Estimates, from a fitted model

ML-estimated band gap [electronvolts]
MgGeP2 2.08
RbBSe2 2.75
CsHoMgO3 (Cmcm, #63) 5.45
CsTbBi2Te3Se2 0.56
P2S0.2Se2.8 2.34
Cr3Mo3RhWSe14 0.58
K2La2Zr3O10 (I4/mmm, #139) 4.87
SrPtS3 1.33
CsYS2 (R-3m, #166) 3.89
Zr0.7Cr0.3S3 1.31
Ba0.26Sr0.74TiO3 3.34
Sc0.75Y0.25CrN2 1.20
Sr4Ta2WO12 3.92
HCu3BiS6 0.93
La3.4Pr0.6InSbS9 1.99
Rb2NaSmCl6 6.26
Dy2CuS4 1.57
Sr2MoO5 3.51
Eu0.9Sr0.1Cd2Sb2 0.52
Fe0.9B0.1I3O9 2.26
Cs3Sb2F9 5.22
Ge0.7W0.3S2 1.74
Ga0.95Hg0.05Sb0.97Te0.03 0.63
BaZrS0.46Se2.54 1.31